Surrogate-model predictions

Q: What does ML-predicted HSE06 give for F substituting for C directly beside the Na interstitial in 4H-SiC [P63mc]?
A: The pair binding energy for a Fermi level at mid-gap is 0.33 eV.

Task: estimate the ML-estimated hybrid DFT (HSE06) result for a Ca substitutional on Ga neighboring interstitial vanadium in wurtzite gallium nitride [P6_3mc, No. 186].
Answer: association energy for Ca_Ga⁻¹ + vanadium_i⁺³ → (Ca_Ga-vanadium_i)⁺² (isolated defects minus complex) 1.97 eV

Task: estimate the estimated HSE06 result for Na substituting for Al and the O interstitial side by side in alpha-Al2O3 [R-3c].
Answer: binding energy for Na_Al(-2) + O_i(0) → Na_Al–O_i(-2) 0.7 eV

Q: What does ML-estimated HSE06 give for the Se_O-Zr_Hf pair in m-HfO2?
A: The stabilization energy of the pair in Se_O(+4) + Zr_Hf(0) → Se_O–Zr_Hf(+4) is 0.05 eV.

Task: estimate the surrogate HSE06 result for the Al_Si substitutional defect adjacent to the Si monovacancy in silicon.
Answer: stabilization energy of the pair in Al_Si(-1) + v_Si(0) → Al_Si–v_Si(-1) 1.2 eV

Q: What does ML-estimated HSE06 give for the Mg_Si-Cu_i complex in α-quartz SiO2?
A: The binding energy (positive if they attract) (Mg_Si(0) + Cu_i(+1) → Mg_Si–Cu_i(+1)) is 2.98 eV.

Task: estimate the ML-estimated HSE06 result for an extra H atom between lattice sites and substitutional Se on the O site side by side in monoclinic ZrO2.
Answer: binding energy of the complex formed via Se_O(+4) + H_i(+1) → Se_O–H_i(+5) -0.38 eV